Approximate values from a learned model for possibly hypothetical materials:

We ran ML-r2SCAN on Ag4ZnO3 (Cc) and found that its c-axis electron effective mass is 0.60 m_e.